At the ML-DFT (r2SCAN) level, MgSn in P4/mmm shows a reflectivity at 450 nm of 74 %.

At the ML-DFT (r2SCAN) level, As4Ir3PtY2 in P-4m2 shows a reflectivity at 450 nm of 42 %.